Q: What does ML-r²SCAN+rVV10 give for a TiN(001) coating on Sr-terminated SrHfO3(101) (orthorhombic perovskite structure) (remark: this method failed a lab check)?
A: The work of separation is 1.04 J/m².

Q: What does ML-r²SCAN+rVV10 give for a Ce(111) coating on MgB2(10−11) (aluminium diboride structure) (remark: this method failed a lab check)?
A: The work of separation is 2.66 J/m².